GaSe₂: ML-estimated highest Raman-active frequency = 310 cm⁻¹